According to ML-DFT-r2SCAN, Sn and Ga on each other's sites in Ga2SnO3 (P21/m) (charge: 0) has an energy to exchange two nearby atoms of 1.24 eV.